| crystal | symmetry | system | method | remark | result |
|---|---|---|---|---|---|
| orthorhombic BAl$_3$O$_6$ | Pna2$_1$ | Cl in an interstitial position | an ML model of the study of a defect (r²SCAN, against HSE06's band edges) | further charges may be stable | defect formation enthalpy at mid-gap E$_F$ under the growth conditions most favourable to the defect 8.34 eV |
| monoclinic Y$_{10}$LuW$_3$N$_{17}$ | P2/c | Y on the Lu site | an ML model of the study of a defect (r²SCAN, against HSE06's band edges) | further charges may be stable | defect formation enthalpy at mid-gap E$_F$ under the growth conditions most favourable to the defect -0.18 eV |
| rhombohedral BS | R$\bar{3}$m | S vacancy defect, in the growth that favours it most | ML-r²SCAN+rVV10 with HSE06 band edges | further charges may be stable | midgap formation energy 3.62 eV |
| Sr3TeO4I2 | Amm2 | O vacancy, in the growth that favours it most | ML-r²SCAN with HSE06 band edges | further charges may be stable | midgap formation energy 1.56 eV |
| monoclinic Ca$_2$Ge$_3$Te$_2$Se$_4$S | P2$_1$ | N-on-Se substitution, in the growth that favours it most | ML-r²SCAN+rVV10 with HSE06 band edges | further charges may be stable | midgap formation energy 2.22 eV |
| tetragonal AgHg$_2$InS$_4$ | I$\bar{4}$2m | Ag vacancy defect, in the growth that favours it most | ML-r²SCAN with HSE06 band edges | further charges may be stable | midgap formation energy 0.69 eV |
| defect chalcopyrite ZnAl$_2$Te$_4$ | - | Li-on-Zn substitution, in the growth that favours it most | ML-r²SCAN+rVV10 with HSE06 band edges | further charges may be stable | midgap formation energy -0.08 eV |
| rhombohedral ZnTiO$_3$ | R$\bar{3}$ | native O interstitial, in the growth that favours it most | ML-r²SCAN with HSE06 band edges | further charges may be stable | midgap formation energy 3.04 eV |
| LiV3Co4Sb4 | I-42m | Mo on V's site, in the growth that favours it most | ML-r²SCAN+rVV10 with HSE06 band edges | further charges may be stable | midgap formation energy 0.27 eV |
| orthorhombic Ca$_2$GeSe$_4$ | Ama2 | Sb-on-Ge substitution, in the growth that favours it most | ML-r²SCAN+rVV10 with HSE06 band edges | further charges may be stable | midgap formation energy 0.97 eV |
| monoclinic GeSb$_4$S$_7$ | P2$_1$/m | Sn-on-Sb substitution, in the growth that favours it most | ML-r²SCAN+rVV10 with HSE06 band edges | further charges may be stable | midgap formation energy 0.27 eV |
| Zn2SnSe4 | I-4 | F on Se's site, in the growth that favours it most | ML-r²SCAN+rVV10 with HSE06 band edges | further charges may be stable | midgap formation energy 1.33 eV |
| orthorhombic FrSb$_2$ | Fdd2 | Sb vacancy defect, in the growth that favours it most | ML-r²SCAN+rVV10 with HSE06 band edges | further charges may be stable | midgap formation energy 0.92 eV |
| cubic CdAl$_2$O$_4$ | Fd$\bar{3}$m | Al on the Cd site, in the growth that favours it most | ML-r²SCAN with HSE06 band edges | further charges may be stable | midgap formation energy -0.70 eV |
| orthorhombic BaBeSnS$_4$ | Fdd2 | Be vacancy defect, in the growth that favours it most | ML-r²SCAN+rVV10 with HSE06 band edges | further charges may be stable | midgap formation energy 1.34 eV |
| AgInSeS | Cc | Br on Se's site, in the growth that favours it most | ML-r²SCAN+rVV10 with HSE06 band edges | further charges may be stable | midgap formation energy 0.51 eV |